Estimates for ideal, clean interfaces

According to ML-r2SCAN+rVV10, a film of Ag₂GeS₃ (010) on InGaN₂ (010) [wurtzite (10-10)] has a work of interfacial separation of 1.37 J/m2.

At the ML-r2SCAN+rVV10 level, P63/mmc Zn(0001) on I-42m Cu2CdSnTe4(103) (remark: this method failed a lab check: work of separation) shows a work of interfacial separation of 0.59 J/m2.

According to ML-r2SCAN+rVV10, I4/mcm V5Si3(100) on P4/mmm NbIr(100) has a work of interfacial separation of 5.38 J/m2.

According to ML-r2SCAN+rVV10, a film of NiGe (001) on Co₂Si (100) has a work of interfacial separation of 3.5 J/m2.

According to ML-r2SCAN+rVV10, a film of Pd₃S (111) on RuO₂ (100) has a work of interfacial separation of 1.8 J/m2.

According to ML-r2SCAN+rVV10, a film of CaS (100) on Gd₃BiO₃ (201̄) has a work of interfacial separation of 0.76 J/m2.

According to ML-r2SCAN+rVV10, a film of Pt (100) on ThRh₃ (111) has a work of interfacial separation of 4.21 J/m2.

At the ML-r2SCAN+rVV10 level, a film of ThTe (110) on Ag₃Sn (100) shows a work of interfacial separation of 1.52 J/m2.